Surrogate-model predictions for materials that may not exist

Formula & Space group & System & Theory & Remark & Result \\
\hline
Mg2CoHfO6 & P21/c & - & ML-hybrid DFT (HSE06) & - & shear modulus 97 GPa \\
Co on an InGaAs$_2$(001) substrate & - & - & ML-DFT (r2SCAN) & - & interface energy 1.79 J/m² \\
zinc sulphide & No. 160 & Mn substitutional on Zn ($\mathrm{Mn_{Zn}}$) & ML-hybrid DFT (HSE06) & further charges may be stable & transition level above valence band (+1/0) 0.01 eV \\
YZn$_3$Fe$_3$BiPt & No. 107 & - & ML-DFT (r2SCAN) & - & plasma frequency 3.26 eV \\
Ba$_3$Mo$_2$As$_4$ & No. 65 & (1 1 0) face & ML-DFT (r2SCAN) & - & surface energy 0.54 J/m2 \\
R-3m B(01-12) on F-43m CdS(110) & - & - & ML-r²SCAN+rVV10 with HSE06 band edges & - & valence offset (film less substrate) 1.60 eV \\
single-layer α-In$_2$Se$_3$ (octahedral In down) supported on Sn(100) & - & - & ML-r²SCAN+rVV10 with HSE06 band edges & this method failed a lab check & electron barrier -0.46 eV \\
Si$_{0.57}$B$_{0.23}$Ca$_{0.2}$O$_{1.685}$ glass & - & - & ML-DFT (r2SCAN) & a learned potential made the glass & static dielectric constant 5.60 \\